Estimated by a model fitted to DFT

Compound; Symmetry; Case; Theory; Remark; Result
monoclinic hafnium(IV) oxide; -; Ba_Hf–Li_Hf center; estimated HSE06 hybrid DFT; shallow levels aren't counted; (0/−) level's depth below the conduction band minimum 4.71 eV
beta-trisilicon tetranitride; -; Br_N–V_Si center; ML-predicted HSE06 hybrid DFT; -; complex binding energy (> 0 is attractive) for Br_N^{0} + V_Si^{3-} ⇌ (Br_N–V_Si)^{3-} 4.94 eV
anatase titanium(IV) oxide; -; migration of the Fe_Ti–V_Ti pair, neutral charge state; estimated r2SCAN meta-GGA; -; migration barrier 2.42 eV
cubic scandium sesquioxide; -; In_Sc–H_i center; surrogate HSE06 hybrid DFT; -; complex binding energy (> 0 is attractive) for In_Sc^{0} + H_i^{-} ⇌ (In_Sc–H_i)^{-} 0.11 eV
zincblende zinc monosulfide; F-43m, no. 216; C_i–F_i center; ML-predicted HSE06 hybrid DFT; -; complex binding energy (> 0 is attractive) for C_i^{0} + F_i^{-} ⇌ (C_i–F_i)^{-} 0.77 eV
molybdenite (moly disulfide); P63/mmc, no. 194; Ga_S–La_Mo center; estimated HSE06 hybrid DFT; shallow levels aren't counted; (2+/+) level relative to the valence band maximum 0.15 eV
C; Fd-3m; Cr on C's site next to interstitial N; ML-predicted HSE06 hybrid DFT; -; complex binding energy (> 0 is attractive) for EF at the CBM 1.85 eV
beta-Ga2O3; C2/m; Ge on Ga's site next to La on Ga's site; surrogate HSE06 hybrid DFT; shallow levels aren't counted; (2+/+) level relative to the valence band maximum 0.32 eV
elemental silicon; -; Ni_i–Si_i center; surrogate HSE06 hybrid DFT; -; complex binding energy (> 0 is attractive) for EF at the CBM 0.84 eV
3C-carborundum; -; O_i migration, 2- charge state; estimated r2SCAN meta-GGA; -; migration barrier 2.51 eV
gallium mononitride; -; C_Ga–Li_i center; ML-estimated HSE06 hybrid DFT; -; complex binding energy (> 0 is attractive) for C_Ga^{+} + Li_i^{+} + e⁻ ⇌ (C_Ga–Li_i)^{+} 0.66 eV
zincblende Si0.5Ge0.5; -; B_Ge–Sr_Ge center, atomically ordered alloy; ML-HSE06 hybrid DFT; shallow levels aren't counted; (+/0) level relative to the valence band maximum 0.16 eV
h-boron nitride; -; antisite B on the N sublattice adjacent to a Cu dopant on a B site; surrogate HSE06 hybrid DFT; -; complex binding energy (> 0 is attractive) for B_N^{+} + Cu_B^{0} ⇌ (B_N–Cu_B)^{+} 4.71 eV
α-calcium difluoride; -; Al_Ca–K_i center; surrogate HSE06 hybrid DFT; -; complex binding energy (> 0 is attractive) for Al_Ca^{-} + K_i^{+} ⇌ (Al_Ca–K_i)^{0} 1.28 eV
gallium monoarsenide; -; Si_As–O_i center; ML-estimated HSE06 hybrid DFT; -; complex binding energy (> 0 is attractive) for neutral defects 0.37 eV
cubic yttrium sesquioxide; Ia-3, no. 206; H_i–N_i center; ML-predicted HSE06 hybrid DFT; shallow levels aren't counted; (3+/2+) level relative to the valence band maximum 1.34 eV
CuAu-I ordered In0.5Ga0.5As; -; Mg_Ga–Si_In center, atomically ordered alloy; surrogate HSE06 hybrid DFT; -; complex binding energy (> 0 is attractive) for Mg_Ga^{-} + Si_In^{+} ⇌ (Mg_Ga–Si_In)^{0} 0.37 eV
hexagonal lanthanum sesquioxide; P-3m1, no. 164; Ga_La–V_O center; ML-estimated HSE06 hybrid DFT; -; complex binding energy (> 0 is attractive) for Ga_La^{2-} + V_O^{-} ⇌ (Ga_La–V_O)^{3-} 0.73 eV
magnesium monoxide; -; Ga_O–P_O center; ML-HSE06 hybrid DFT; -; complex binding energy (> 0 is attractive) for Ga_O^{3+} + P_O^{+} ⇌ (Ga_O–P_O)^{4+} 1.83 eV
rutile tin(IV) oxide; P42/mnm, no. 136; F_O–Zr_Sn center; ML-estimated HSE06 hybrid DFT; -; complex binding energy (> 0 is attractive) for neutral defects 0.18 eV
rhombohedral perovskite lanthanum aluminium oxide; -; C_Al–Sn_Al center; ML-estimated HSE06 hybrid DFT; -; complex binding energy (> 0 is attractive) for C_Al^{+} + Sn_Al^{+} ⇌ (C_Al–Sn_Al)^{2+} 0.12 eV
ceria (ceric oxide); -; N_O–Li_i center; estimated HSE06 hybrid DFT; shallow levels aren't counted; (2+/0) level relative to the valence band maximum 1.52 eV
monoclinic ordered Hf0.5Zr0.5O2; Pc, no. 7; Ga_Zr–La_Zr center, atomically ordered alloy; ML-estimated HSE06 hybrid DFT; shallow levels aren't counted; (2−/4−) level relative to the valence band maximum 5.51 eV
wurtzite beryllium monoxide; -; Fe_i migration, 1+ charge state; ML-predicted r2SCAN meta-GGA; -; migration barrier 0.77 eV
2H-tungsten(IV) selenide; -; C_Se–H_i center; ML-predicted HSE06 hybrid DFT; -; complex binding energy (> 0 is attractive) for EF at the VBM 1.25 eV
wurtzite AlN; P63mc; interstitial H next to interstitial Mn; estimated HSE06 hybrid DFT; -; complex binding energy (> 0 is attractive) for H_i^{+} + Mn_i^{3+} ⇌ (H_i–Mn_i)^{4+} -1.23 eV
α-quartz SiO2; P3221; Se on O's site next to interstitial Li; ML-predicted HSE06 hybrid DFT; -; complex binding energy (> 0 is attractive) for Se_O^{2+} + Li_i^{+} ⇌ (Se_O–Li_i)^{3+} -1.56 eV
zinc monoselenide; -; Sn_Zn–C_i center; ML-estimated HSE06 hybrid DFT; -; complex binding energy (> 0 is attractive) for Sn_Zn^{0} + C_i^{0} ⇌ (Sn_Zn–C_i)^{0} 1.04 eV
tetragonal germanium(IV) oxide; -; La_Ge–Na_Ge center; ML-predicted HSE06 hybrid DFT; -; complex binding energy (> 0 is attractive) for neutral defects 1.77 eV
Cu2O; Pn-3m; Ag on Cu's site next to interstitial F; ML-HSE06 hybrid DFT; shallow levels aren't counted; (0/−) level relative to the valence band maximum 0.59 eV
bixbyite diindium trioxide; -; C_O–V_In center; estimated HSE06 hybrid DFT; -; complex binding energy (> 0 is attractive) for C_O^{4+} + V_In^{-} ⇌ (C_O–V_In)^{3+} 6.34 eV
zircon-type ZrSiO4; -; Pd_i migration, neutral charge state; surrogate r2SCAN meta-GGA; -; migration barrier 0.12 eV